Estimated by a model fitted to DFT

Calculations on silver at the silicon position neighboring gallium at the silicon position (Ag(Si)–Ga(Si)) in zinc-blende Si0.5Ge0.5 (an ordered alloy) with ML-estimated HSE06 (remark: shallow levels aren't counted) yield a transition level above valence band (-1/-2) of 0.68 eV.
With estimated HSE06, we obtain for silicon at the oxygen position neighboring a hafnium vacancy (Si(O)–V(Hf)) in o-hafnia (Pca2_1, no. 29) (remark: shallow levels aren't counted) a transition level above valence band (-4/-6) of 4.4 eV.
Calculations on substitutional oxygen neighboring substitutional tin (O(Si)–Sn(Si)) in silicon with surrogate HSE06 (remark: shallow levels aren't counted) yield a transition level above valence band (+2/+1) of 0.21 eV.
Calculations on boron at the yttrium position neighboring potassium at the yttrium position (B(Y)–K(Y)) in bixbyite yttria with ML-estimated HSE06 (remark: shallow levels aren't counted) yield a transition level above valence band (+1/0) of 0.87 eV.
Calculations on W on In's site next to Zr on Zn's site in InGaZnO4 (P2/m) (an ordered alloy) with surrogate HSE06 (remark: shallow levels aren't counted) yield a transition level above valence band (+5/+4) of 1.58 eV.
Calculations on bromine at the oxygen position neighboring interstitial fluorine (Br(O)–F(i)) in A-lanthana with surrogate HSE06 (remark: shallow levels aren't counted) yield a transition level above valence band (+2/0) of 1.06 eV.
Calculations on Fe on Ga's site next to Li on Ga's site in zinc-blende GaAs (F-43m) with ML-HSE06 (remark: shallow levels aren't counted) yield a transition level above valence band (-2/-3) of 1.13 eV.
With surrogate HSE06, we obtain for chlorine at the oxygen position neighboring hafnium at the aluminum position (Cl(O)–Hf(Al)) in theta-aluminum oxide (remark: shallow levels aren't counted) a transition level above valence band (+2/+1) of 4.71 eV.
With ML-predicted HSE06, we obtain for strontium at the zirconium position neighboring tungsten at the zirconium position (Sr(Zr)–W(Zr)) in monoclinic zirconium dioxide (P2_1/c, no. 14) (remark: shallow levels aren't counted) a transition level above valence band (-2/-3) of 5.2 eV.
Calculations on O on F's site next to W on Ca's site in CaF2 (Fm-3m) with ML-estimated HSE06 (remark: shallow levels aren't counted) yield a transition level above valence band (0/-1) of 7.38 eV.
Calculations on gallium at the selenium position neighboring interstitial nickel (Ga(Se)–Ni(i)) in zinc(II) selenide with surrogate HSE06 (remark: shallow levels aren't counted) yield a transition level above valence band (+1/0) of 1.11 eV.
Calculations on Re on C's site next to interstitial C in C (Fd-3m) with ML-estimated HSE06 (remark: shallow levels aren't counted) yield a transition level above valence band (+2/+1) of 0.63 eV.
Calculations on tellurium at the carbon position neighboring interstitial chromium (Te(C)–Cr(i)) in 3C-silicon carbide with surrogate HSE06 (remark: shallow levels aren't counted) yield a transition level above valence band (+2/+1) of 2.2 eV.
Calculations on Li on Ga's site next to interstitial O in β-Ga2O3 (C2/m) with ML-estimated HSE06 (remark: shallow levels aren't counted) yield a transition level above valence band (+1/0) of 1.24 eV.
Calculations on Y on Zn's site next to a vacancy of Zn in zinc-blende ZnS (F-43m) with ML-estimated HSE06 (remark: shallow levels aren't counted) yield a transition level above valence band (+1/-1) of 0.63 eV.
With surrogate HSE06, we obtain for Hf on Ga's site next to Zr on Ga's site in wurtzite GaN (P63mc) (remark: shallow levels aren't counted) a transition level above valence band (+2/+1) of 3.01 eV.
With surrogate HSE06, we obtain for C on B's site next to interstitial Co in h-BN (P63/mmc) (remark: shallow levels aren't counted) a transition level above valence band (-1/-2) of 5.43 eV.
With ML-estimated HSE06, we obtain for phosphorus at the silicon position neighboring sulfur at the oxygen position (P(Si)–S(O)) in quartz (silicon dioxide) (P3_221, no. 154) (remark: shallow levels aren't counted) a transition level above valence band (+2/+1) of 0.02 eV.
With ML-HSE06, we obtain for hafnium at the indium position neighboring lithium at the indium position (Hf(In)–Li(In)) in bixbyite indium(III) oxide (Ia-3, no. 206) (remark: shallow levels aren't counted) a transition level above valence band (0/-1) of 0.87 eV.
With ML-estimated HSE06, we obtain for silicon at the aluminum position neighboring tungsten at the aluminum position (Si(Al)–W(Al)) in aluminum nitride (remark: shallow levels aren't counted) a transition level above valence band (+3/+2) of 1.95 eV.
Calculations on magnesium at the silicon position neighboring magnesium at the silicon position (Mg(Si)–Mg(Si)) in sinoite (disilicon dinitride oxide) with estimated HSE06 (remark: shallow levels aren't counted) yield a transition level above valence band (-1/-2) of 2.43 eV.
Calculations on magnesium at the tungsten position neighboring tantalum at the tungsten position (Mg(W)–Ta(W)) in 2H-tungsten disulphide with surrogate HSE06 (remark: shallow levels aren't counted) yield a transition level above valence band (-2/-3) of 1.34 eV.
Calculations on nitrogen at the oxygen position neighboring yttrium at the hafnium position (N(O)–Y(Hf)) in ordered Hf0.5Zr0.5O2 (Pc, no. 7) (an ordered alloy) with surrogate HSE06 (remark: shallow levels aren't counted) yield a transition level above valence band (0/-2) of 2.17 eV.
Calculations on C on O's site next to Cl on O's site in HfSiO4 (I41/amd) with ML-predicted HSE06 (remark: shallow levels aren't counted) yield a transition level above valence band (+3/+1) of 2.42 eV.